Estimates, from a fitted model

Columns: ML-estimated elastic modulus E [GPa]; ML-estimated compression modulus [GPa]; ML-estimated Debye characteristic temperature [kelvin]; ML-estimated highest optical mode frequency [cm^-1]; ML-estimated formation enthalpy [eV/at.]
AgInS<sub>1.5</sub>Se<sub>0.5</sub>O<sub>8</sub> | 59 51 307 1247 -1.38
cubic VBaTe3 (space group Pm-3m, #221) | 40.3 37 161 220 -1.00
Sc0.87Nb0.13Fe2 | 159 130 425 340 -0.24
Nb<sub>0.9</sub>Zr<sub>0.1</sub>C<sub>0.964</sub> | 477 290 769 652 -0.75
Ti<sub>3</sub>Si<sub>0.4</sub>Ge<sub>0.6</sub>C<sub>2</sub> | 317 170 728 683 -0.90
AlTi<sub>2</sub>Ge | 172 120 471 398 -0.58
Mg<sub>3</sub>Zr | 82 52 385 265 -0.06
Li<sub>3</sub>C<sub>3</sub>H<sub>16</sub>N<sub>2</sub> | 21.7 13 411 2943 -0.33